## monoclinic C17H17NO [P21]
ML-HSE06 hybrid DFT results
predicted band gap: 4.17 eV

## monoclinic AuIn17Sb6Se36 [Pm]
ML-HSEsol results
predicted band gap: 0.84 eV